Estimates, from a fitted model

For each compound: ML-estimated bandgap [eV]; ML-estimated characteristic Debye temperature [K]; ML-estimated formation enthalpy [eV/atom]; ML-estimated heat conductivity [W/mK]
DyMoS3 0.85, 344, -1.55, 2.77
Sr3MoO6 2.84, 401, -2.85, 1.93
Al6Ni3Pb2S14 1.39, 280, -1.00, 1.60
LiGa(SiSe3)2 2.88, 233, -0.79, 1.28
Ca5Ta4O15 4.47, 449, -3.31, 1.84
Cs2KTbF6 [Fm-3m] 9.20, 227, -3.57, 1.09
GdCd4Rh3O10 [Cm] 1.68, 340, -1.53, 2.82
Na3Mn0.12Ca2.88AlSb4 1.07, 224, -0.76, 1.37
NaIn3Te5 1.39, 140, -0.53, 0.80
K2BeSe2O6 5.24, 315, -1.75, 1.65
Cu0.75Ag0.2In0.94Al0.06Se2 1.09, 211, -0.52, 1.65
MgSr2Ge2SeS6 [P-421m] 3.04, 274, -1.37, 0.95
cesium magnesium iodide (CsMgI3) 4.77, 111, -1.52, 0.465
Ca0.2Sr0.8I2 5.26, 133, -1.90, 0.69
GeS0.085I0.03Se0.87O0.015 1.28, 213, -0.27, 0.82
HgSeBr 2.23, 123, -0.38, 0.488
NdLiO2 5.08, 416, -3.11, 2.47
LiErSe0.2S1.8 3.32, 308, -2.07, 2.06
CsPbC0.94Cu0.06O3Br 2.87, 170, -1.60, 0.81
Ba1.9Sn0.1InSmSe5 2.20, 205, -1.79, 0.68
RbCe2CuSe4 1.55, 193, -1.76, 1.07
Ta6VSb3O25 3.47, 418, -2.52, 2.63
ErIn2.25Ga0.75S6 2.09, 259, -1.17, 1.05
NaYbGa4Se8 2.01, 202, -1.06, 1.25
MgZn2.95Cd0.05Te4 2.41, 214, -0.70, 3.78
KSnAsO5 3.95, 381, -1.88, 3.21
KSr2Nb3O10 3.36, 436, -3.05, 1.89
Ca3Si0.47Ge0.53O 0.81, 443, -1.69, 1.41
LaP0.95As0.05 [Fm-3m] 0.45, 302, -1.73, 2.95
Sr3CaPtS6 1.73, 280, -1.81, 1.04
Li0.5H1.5NiW2N8 1.98, 348, -0.04, 3.99
Rh2O3F7 1.42, 232, -1.15, 2.23